ML-r²SCAN with HSE06 band edges predicts that a N atom occupying an O lattice site (N_O) in O8Se3Zn2 (C2/c) (in the growth that favours it most) (remark: further charges may be stable) has a formation energy (charge -1, Fermi level at VBM) of 5.68 eV.
ML-r²SCAN gives Hf6Al2B (P-62m) a single-crystal elastic constant C13 of 89 GPa.
ML-r²SCAN predicts that Ge2La6O16Sr3 (P-1) has a total integrated IR intensity of 20249 km/mol.
ML-r²SCAN gives Ag2BaGeOS3 (Cm) a F_vib including zero-point energy at 600 K of -167 meV per atom.
ML-r²SCAN predicts that titanium indium lead nitride (Ti4InPbN2) (P-6m2) has a cohesive energy including spin-orbit coupling of 5.14 eV per atom.
ML-r²SCAN+U predicts that lanthanum cobalt oxide (LaCo3O6) (C2/m) has a F_vib including zero-point energy at 200 K of 71.6 meV per atom.
ML-r²SCAN gives RuAu4CuIn2 (P4/mmm) a smallest principal plasma frequency of 4.65 eV.
ML-r²SCAN gives Cu2BSbSe2S2 (C2) a largest longitudinal piezoelectric stress constant of 0.29 C/m2.